{"compound": "amorphous Si38As34Sn25Ge3 oxide", "method": "ML-r2SCAN with HSE06's shift", "remark": "a learned potential made the glass; this method failed a lab check", "predicted Tauc gap [eV]": 4.11}